Learned estimates of DFT results for real and hypothetical materials (not first-principles results).

Calculations on the barium platinum copper germanide BaPtCuGe₅ [P4/mmm, tetragonal] with ML-DFT-r2SCAN yield a resistivity times mean free path along best axis of 17 ×10⁻¹⁶ Ω m².

Calculations on a-Te₄₆Se₃₂As₂₂ with ML-r2SCAN+rVV10 (remark: a learned potential made the glass) yield a mean coordination of 2.

Calculations on AuCl₆Sb [P1̄, triclinic] with ML-r2SCAN shifted to the HSE06 gap with spin–orbit coupling yield a birefringence at long wavelengths of 0.3.

With ML-DFT-r2SCAN, we obtain for AgCuO₄P [I4̄, tetragonal] (at 300 kelvin) a median lifetime (heat carriers) of 6 ps.